Crystal	Symmetry	Case	Method	Remark	Result
MoTe$_{2}$ monolayer in contact with Ti(10-11)	-	-	ML-r2SCAN+rVV10	-	unrelaxed work of adhesion 1.78 J m⁻²
Y$_{9}$Ta$_{3}$V$_{4}$Zn$_{4}$O$_{35}$	P-1, no. 2	-	ML-DFT-r2SCAN	-	bulk elastic modulus 145 GPa
P2$_{1}$/c La$_{2}$SiO$_{5}$(100) grown on I-42m Cu$_{2}$ZnGeSe$_{4}$(101)	-	-	ML-r2SCAN+rVV10	this method failed a lab check	W$_{sep}$ 0.76 J m⁻²
LuAgSeS	P3m1, no. 156	-	ML-DFT-HSE06	-	estimated band gap E$_{g}$ 2.55 eV
GeN	P6$_{3}$/mmc, no. 194	(0001) surface	ML-DFT-r2SCAN	-	E$_{surf}$ 0.05 J m⁻²
ScCu on Si(110)	-	-	ML-DFT-r2SCAN	-	specific interface energy γ$_{i}$ -0.55 J m⁻²
ScRuOsAs$_{2}$	I-4m2, no. 119	-	ML-DFT-r2SCAN	-	formation energy -0.47 eV per atom
Sn2GeF8	P-1	-	ML-r2SCAN+rVV10	without LO-TO splitting	highest-frequency Γ mode without LO–TO splitting 629 cm-1
K$_{3}$La$_{2}$V$_{3}$O$_{12}$	Ia-3d, no. 230	-	ML-DFT-r2SCAN	-	hole mass 6.1 m_e
W$_{5}$Si$_{3}$/Si(110), with interfacial Al	-	-	ML-r2SCAN with HSE06 band edges	this method failed a lab check	Schottky barrier Φ$_{n}$ 0.53 eV
amorphous Al60B23Ca17 oxide	-	-	ML-r2SCAN+rVV10	a learned potential made the glass	volumetric mass density 2.80 g/cm^3
PtMnSnF$_{6}$	P3, no. 143	-	ML-r2SCAN+U and HSE06	-	total (electronic + ionic) dielectric constant 15.0